Estimated by a model fitted to DFT

We ran surrogate HSE on a Ga–Sb defect pair (GaGe–SbGe) in diamond-cubic germanium and found that its pairing energy (E_F = E_v + E_g/2, energy cost of separating the pair) is 0.44 eV. When a Cl–Si defect pair (ClO–SiCu) in cuprite cuprous oxide is calculated with ML-estimated HSE, the pairing energy (neutral pair from neutral constituents, energy cost of separating the pair) is 1.19 eV. We ran ML-predicted HSE on a Be–vacancy defect pair (BeSi–VO) in sinoite (disilicon dinitride oxide) and found that its pairing energy (neutral pair from neutral constituents, energy cost of separating the pair) is 4.29 eV. When a Ge–K defect pair (GeIn–KIn) in cubic indium phosphide (space group F4̄3m, No. 216) is calculated with ML-predicted HSE, the pairing energy ((Ge_In-K_In) (q = -1) formed from Ge_In (q = +1) + K_In (q = -2), energy cost of separating the pair) is 0.82 eV. We ran ML-estimated HSE on a B–Si defect pair (BC–SiC) in carbon (space group Fd3̄m, No. 227) and found that its pairing energy ((B_C-Si_C) (q = 0) formed from B_C (q = -1) + Si_C (q = 0) + h⁺, energy cost of separating the pair) is 0.29 eV. When Be on Zr's site next to interstitial F in ZrSiO4 (space group I41/amd) is calculated with ML-HSE, the pairing energy (neutral pair from neutral constituents, energy cost of separating the pair) is 2.09 eV. When a Mg–Sn defect pair (MgCe–SnCe) in ceria (CeO₂) (space group Fm3̄m, No. 225) is calculated with surrogate HSE, the pairing energy ((Mg_Ce-Sn_Ce) (q = -2) formed from Mg_Ce (q = -2) + Sn_Ce (q = 0), energy cost of separating the pair) is 0.31 eV. When an Al–Fe defect pair (AlZn–FeGa) in IGZO (space group P2/m, No. 10) (alloy in an ordered configuration) is calculated with ML-predicted HSE, the pairing energy ((Al_Zn-Fe_Ga) (q = 0) formed from Al_Zn (q = +1) + Fe_Ga (q = -1), energy cost of separating the pair) is 0.49 eV.